crystal & symmetry & method & longitudinal acoustic velocity [km/s] \\
\hline
Ce$_{2}$Co$_{2}$GaIn & C2/m & ML-DFT-r2SCAN & 3.85 \\
BCrO$_{5}$Ti & Pbam & ML-r2SCAN+U & 9.37 \\
In5RhDy & Fm-3, cubic & ML-DFT-r2SCAN & 3.90 \\
Ti4Al3Bi3Sb & Pmc21 & ML-r2SCAN+rVV10 & 4.46 \\